These calculated values have been blurred a little, so none is exact

Sb diffusing interstitially in zinc blende cadmium telluride (charge state +3) was studied in approximate DFT-r2SCAN, where its energy barrier for three-dimensional migration equals 0.85 eV.

Within approximate DFT-r2SCAN, Mo diffusing interstitially in corundum aluminum oxide (charge state +3, unpaired electrons: 3) (remark: 1 of the search's elastic bands or relaxations gave no result, which could hide a lower path) is found to have a migration energy (Em) parallel to [0 0 1] of 3.59 eV.

Within approximate DFT-r2SCAN, Fe migration by the interstitial mechanism in SiGe (space group F-43m) (ordered zinc-blende, charge +1, unpaired electrons: 3) (remark: The search reached its limit of time before it had tried every likely hop, so a lower path is likelier than usual) is found to have an energy barrier for three-dimensional migration of 0.64 eV.

Within approximate DFT-r2SCAN, Sn diffusing interstitially in zinc blende ZnSe (charge state 0) is found to have an energy barrier for three-dimensional migration of 0.21 eV.

N migration by the interstitial mechanism in LiTaO3 (space group R3c) (rhombohedral, charge +3) was studied in approximate DFT-r2SCAN, where its migration barrier in the (0 0 1) plane equals 0.59 eV.

H diffusing interstitially in bixbyite yttria (charge state +1) was studied in approximate DFT-HSE06, where its energy barrier for three-dimensional migration equals 1.34 eV.

C diffusing interstitially in hexagonal boron nitride (charge state -2) was studied in approximate DFT-r2SCAN, where its migration barrier in the (0 0 1) plane equals 0.76 eV.

Within approximate DFT-HSE06, As migration by the interstitial mechanism in Si3N4 (space group P63/m) (β-phase, charge -1) is found to have a migration energy (Em) parallel to [0 0 1] of 0.06 eV.

As diffusing interstitially in monoclinic hafnia (charge state -1) was studied in approximate DFT-r2SCAN, where its migration barrier in the (1 0 0) plane equals 1.72 eV.